Estimates from a network trained on simulations for possibly hypothetical materials (not simulated directly).

formula; space group; case; functional; E_vac − E_VBM [eV]
HfC3O8; C222; (010) surface; ML-DFT (r2SCAN); 8.28
V2N3F; C2/m; (001) surface; ML-DFT (r2SCAN); 7.26
YAuO3; P21/c; (010) surface; ML-DFT (r2SCAN); 6.31
SnZn6P2H18Cl4; P21/c; (100) surface; ML-r2SCAN+rVV10; 6.45
ordered Mg0.25Hg0.75Te (102); I-42m; -; ML-r2SCAN+rVV10; 5.39
BiRe2O4I2 (11-2); P-1; -; ML-r2SCAN+rVV10; 5.17
BaCd4S5; P422; (110) surface; ML-DFT (r2SCAN); 5.52
NbGaO4 (001); I41/a; -; ML-DFT (r2SCAN); 7.90
Sn4Th5Ca9N18 (110); C2/m; -; ML-r2SCAN+rVV10; 3.53
AgLaBaSe2S (101); Pnma; -; ML-DFT (r2SCAN); 5.10
BiBS3 (02-21); R-3; -; ML-r2SCAN+rVV10; 5.84
ZrMgN2 (10-12); P63/mmc; -; ML-DFT (r2SCAN); 4.31
GaLiGeSe4 (110); I-4; -; ML-r2SCAN+rVV10; 6.04
BeSi2C3 (0001); P63/mmc; -; ML-DFT (r2SCAN); 4.36
AgBa3TeO6Cl (001); P21/m; -; ML-DFT (r2SCAN); 3.99
BiGaNb6O18 (001); C2/m; -; ML-DFT (r2SCAN); 6.80
Pb2PoCl2 (0001); R-3m; -; ML-r2SCAN+rVV10; 6.14
ZrH2Te (11-20); R3m; -; ML-r2SCAN+rVV10; 4.82
CaC2 (10-1); P2; -; ML-DFT (r2SCAN); 3.14
Tl3Cu3Ta2S8; C2; (100) surface; ML-DFT (r2SCAN); 5.23
LaNi3O6; P-62m; (0001) surface; ML-DFT (r2SCAN); 2.69
HgK4Sb2 (10-14); R-3m; -; ML-r2SCAN+rVV10; 2.90
Sc2Mg2Se5 (110); C222; -; ML-r2SCAN+rVV10; 5.89
In2O3 (100); Pbcn; -; ML-DFT (r2SCAN); 6.04
MnBiSr2O6 (001); P-1; -; ML-DFT (r2SCAN); 3.88
GaAs (0001); P63mc; -; ML-DFT (r2SCAN); 5.15
In2SiPo (110); I-42d; -; ML-r2SCAN+rVV10; 4.76
AcAgOTe; P4/nmm; (102) surface; ML-DFT (r2SCAN); 3.85
KBaYSi2O7; R3m; (11-20) surface; ML-r2SCAN+rVV10; 5.84
NbCrBa2S6 (10-1); C2/m; -; ML-DFT (r2SCAN); 5.27
TiZnRaO4 (10-10); P63; -; ML-DFT (r2SCAN); 5.27
Sc7BiBa8F40 (1-10); P-1; -; ML-DFT (r2SCAN); 7.80